Estimated by a model fitted to DFT

{"compound": "P-3m1 TiTe2(0001) on P63/mmc K3Sb(0001)", "method": "ML-predicted r2SCAN+rVV10", "remark": "this method failed a lab check: work of separation", "W_sep [J m-2]": 0.53}
{"compound": "Ti(0001)/Si-ended Mo₅Si₃(110) stack", "method": "ML-predicted r2SCAN+rVV10", "remark": "this method has passed no lab check, and failed one on pairs that react", "W_sep [J m-2]": 4.65}
{"compound": "Fm-3m Cu(111) on P3121 BaZnO2(10-10)", "method": "ML-predicted r2SCAN+rVV10", "remark": "this method failed a lab check: work of separation", "W_sep [J m-2]": 1.34}
{"compound": "NiAl(110)/C49-type TiSi₂(010) stack", "method": "ML-predicted r2SCAN+rVV10", "remark": "this method has passed no lab check, and failed one on pairs that react", "W_sep [J m-2]": 2.89}
{"compound": "Pm3̄m Pd₃Sn(110) with an I4/mcm Ta₅Si₃(110) overlayer", "method": "ML-predicted r2SCAN+rVV10", "W_sep [J m-2]": 3.95}
{"compound": "Im-3m Nb(110) on Pnma SrRuO3(010)", "method": "ML-predicted r2SCAN+rVV10", "W_sep [J m-2]": 5.42}
{"compound": "I4/mmm Mn₂Au(001) with an I4₁/amd Mo₂N(001) overlayer", "method": "ML-predicted r2SCAN+rVV10", "W_sep [J m-2]": 3.04}
{"compound": "C2/m MnPS₃(001) with a Pm3̄m ThRh₃(111) overlayer", "method": "ML-predicted r2SCAN+rVV10", "remark": "this method failed a lab check: work of separation", "W_sep [J m-2]": 1.77}
{"compound": "C2/m NbAs₂(201̄) with an I4₁/amd Sn(100) overlayer", "method": "ML-predicted r2SCAN+rVV10", "W_sep [J m-2]": 1.44}
{"compound": "Fddd TiSi₂(111) with a Fm3̄m Au(100) overlayer", "method": "ML-predicted r2SCAN+rVV10", "W_sep [J m-2]": 2.39}
{"compound": "Imma SiB₃(010) with a C2/m SrBi₂O₄(100) overlayer", "method": "ML-predicted r2SCAN+rVV10", "W_sep [J m-2]": 0.98}
{"compound": "P6/mmm LaZn₅(0001) with a Fd3̄m LaMg₂(111) overlayer", "method": "ML-predicted r2SCAN+rVV10", "W_sep [J m-2]": 2.42}
{"compound": "Pm3̄n Nb₃Sn(111) with a P6₃/mmc Pt₂Si₃(0001) overlayer", "method": "ML-predicted r2SCAN+rVV10", "W_sep [J m-2]": 4.46}
{"compound": "P-6m2 LiPd(0001) on I4/mcm Zr2Si(001)", "method": "ML-predicted r2SCAN+rVV10", "W_sep [J m-2]": 3.9}
{"compound": "Pnma Ni₂Si(001) with a Fd3̄m LaMg₂(110) overlayer", "method": "ML-predicted r2SCAN+rVV10", "W_sep [J m-2]": 3.47}
{"compound": "R3̄c LaAlO₃(011̄2) with an I4₁/amd In₂S₃(001) overlayer", "method": "ML-predicted r2SCAN+rVV10", "W_sep [J m-2]": 0.96}
{"compound": "F4̄3m ScAuSn(110) with a P6/mmm YCo₅(112̄1) overlayer", "method": "ML-predicted r2SCAN+rVV10", "remark": "this method failed a lab check: work of separation", "W_sep [J m-2]": 3.04}
{"compound": "Pnma Fe3C(010) on I-42d CuBSe2(103)", "method": "ML-predicted r2SCAN+rVV10", "remark": "this method failed a lab check: work of separation", "W_sep [J m-2]": 1.99}
{"compound": "P6₃/mmc Ru₂B₃(101̄2) with a Fm3̄m Ac(100) overlayer", "method": "ML-predicted r2SCAN+rVV10", "W_sep [J m-2]": 3.23}
{"compound": "I4/mmm Gd2BiO2(103) on Pnma GeSe(100)", "method": "ML-predicted r2SCAN+rVV10", "remark": "this method failed a lab check: work of separation", "W_sep [J m-2]": 0.7}
{"compound": "C2/m Nb6C5(021) on Fm-3m TiC(100)", "method": "ML-predicted r2SCAN+rVV10", "W_sep [J m-2]": 2.56}
{"compound": "P6/mmm SrAg₅(112̄1) with a Fm3̄m Al(111) overlayer", "method": "ML-predicted r2SCAN+rVV10", "W_sep [J m-2]": 1.83}
{"compound": "I4/mcm Cr5B3(112) on Pm-3m HoTl(100)", "method": "ML-predicted r2SCAN+rVV10", "W_sep [J m-2]": 3.94}
{"compound": "P3̄m1 La₂O₃(0001) with a Pnma Ca₂GeO₄(100) overlayer", "method": "ML-predicted r2SCAN+rVV10", "W_sep [J m-2]": 0.9}